Machine-learned estimates follow: all values approximate what the named method would give, and none is a calculation or measurement. Some random noise has been added.

Based on ML-HSE06 hybrid DFT, the binding energy Eb (neutral defects, energy cost of separating the pair) for the Cu–Cr complex (Cu(Ge)–Cr(i)) in zinc-blende SiGe (an ordered alloy) is estimated at about 1.92 eV.
In ML-HSE06 hybrid DFT, the cluster binding energy (isolated neutral vacancy and dopants minus the neutral cluster) associated with the ZnIn3V cluster in diamond-cubic Ge (Fd-3m) is 3.8 eV.
The incremental interstitial binding energy for the defect in diamond-cubic Ge (Fd-3m) made by adding a single Na interstitial to a vacant site bordered by two Bi in substitutional positions (remark: all defects neutral), according to ML-HSE06 hybrid DFT, is 0.5 eV.
Based on ML-HSE06 hybrid DFT, the pairing energy (positive means attraction) for neutral pair from neutral constituents for the zinc–strontium complex (Zn_{Si}–Sr_{Si}) in silicon (Si) is estimated at about 1.8 eV.
In the case of the niobium–chlorine complex (Nb_Ge–Cl_i) in diamond-cubic germanium (#227), the binding energy (positive if they attract) (between neutral defects) from ML-HSE06 hybrid DFT is 2.1 eV.
In this work, the binding energy of the complex for neutral defects (energy released on pairing) for an arsenic dopant on a germanium site complexed with a platinum interstitial (As_Ge–Pt_i) in zinc-blende Si0.5Ge0.5 (F-43m, an ordered alloy) at the ML-HSE06 hybrid DFT level is about 0.4 eV.
For the defect in diamond-cubic germanium (Fd-3m, cubic) made by adding the Ru interstitial to a vacancy whose nearest neighbours include one Ga (remark: all defects neutral), the ML-HSE06 hybrid DFT stepwise interstitial binding energy is 3.82 eV.
For the total complex binding energy (summed formation energies of the neutral constituents minus that of the neutral cluster) for a cluster of three Sb and one B substituted next to a vacancy in diamond cubic Si (Fd-3m, cubic), the ML-HSE06 hybrid DFT value is 5.4 eV.
